Approximate values from a learned model for materials that may not exist (not simulated directly).

When Ga5NbPd6 (Immm) is calculated with ML-r²SCAN, the plasmonic quality factor −ε1/ε2 at 633 nm is 0.27. When the Co-Zn-Sn compound Co₂ZnSn₄ (R3̄m, #166) is calculated with ML-r²SCAN, the plasmonic quality factor −ε1/ε2 at 633 nm is 0.01. When the Al-Ga-Fe-Co compound Al₁₀Ga₆Fe₅Co₃ (P1̄, #2) is calculated with ML-r²SCAN, the plasmonic quality factor −ε1/ε2 at 633 nm is 0.00. We ran ML-r2SCAN+rVV10 on Y₂SnC (yttrium tin carbide) (R3̄m, #166) and found that its plasmonic quality factor −ε1/ε2 at 633 nm is 0.11. We ran ML-r²SCAN on YRhCu4 (Cmmm) and found that its plasmonic quality factor −ε1/ε2 at 633 nm is 0.36. When YMg3Rh2 (P6/mmm) is calculated with ML-r²SCAN, the plasmonic quality factor −ε1/ε2 at 633 nm is 0.35. We ran ML-r²SCAN on the Pd-Al-Pb compound Pd₂AlPb (P4/mmm, #123) and found that its plasmonic quality factor −ε1/ε2 at 633 nm is 0.48. When Sr₂Cu₅Sn₂PAu (I4mm, #107) is calculated with ML-r²SCAN, the plasmonic quality factor −ε1/ε2 at 633 nm is 0.06.